Estimates for ideal, clean interfaces

dirhodium phosphide (111) [Fm3̄m]/trititanium aluminide (0001) [P6₃/mmc] was studied in ML-r2SCAN+rVV10, where its ideal work of separation (W_sep) equals 4 J m⁻².
Mo₃Ge(100) [Pm3̄n]/ruthenium(0001) [P6₃/mmc] was studied in ML-r2SCAN+rVV10, where its ideal work of separation (W_sep) equals 4.4 J m⁻².
germanium telluride (100) [Fm3̄m]/cesium lead bromide (100) [Pm3̄m] was studied in ML-r2SCAN+rVV10, where its ideal work of separation (W_sep) equals 0.4 J m⁻².
Within ML-r2SCAN+rVV10, Pbam Ca2SnO4(010) on R-3m Cs2O(0001) is found to have an ideal work of separation (W_sep) of 0.6 J m⁻².
iron(111) [Im3̄m]/niobium disilicide (0001) [P6₂22] was studied in ML-r2SCAN+rVV10, where its ideal work of separation (W_sep) equals 4.1 J m⁻².
Within ML-r2SCAN+rVV10, Pm-3m LuPd(110) on Cmcm SrSn(010) is found to have an ideal work of separation (W_sep) of 1.1 J m⁻².
Within ML-r2SCAN+rVV10, NdZn(100) [Pm3̄m]/molybdenum mononitride (101̄0) [P6₃mc] is found to have an ideal work of separation (W_sep) of 3.2 J m⁻².
Within ML-r2SCAN+rVV10, VIr₃(110) [Pm3̄m]/TiRe(110) [Pm3̄m] is found to have an ideal work of separation (W_sep) of 5.7 J m⁻².
platinum(110) [Fm3̄m]/iridium oxide (100) [P4₂/mnm] was studied in ML-r2SCAN+rVV10, where its ideal work of separation (W_sep) equals 2.5 J m⁻².
Within ML-r2SCAN+rVV10, rhodium(111) [Fm3̄m]/Ta₅B₆(010) [Cmmm] is found to have an ideal work of separation (W_sep) of 6.7 J m⁻².
Im-3m Mo(100) on R-3m Bi(0001) was studied in ML-r2SCAN+rVV10, where its ideal work of separation (W_sep) equals 2.6 J m⁻².
Within ML-r2SCAN+rVV10, rhodium(111) [Fm3̄m]/cadmium fluoride (111) [Fm3̄m] (remark: this method failed a lab check: work of separation) is found to have an ideal work of separation (W_sep) of 0.9 J m⁻².